According to ML-r2SCAN with HSE06's shift, amorphous (Ta$_2$O$_5$)$_{0.429}$(GeO$_2$)$_{0.357}$(SiO$_2$)$_{0.214}$ (remark: a learned potential made the glass; this method failed a lab check) has a predicted Tauc gap of 4.96 eV.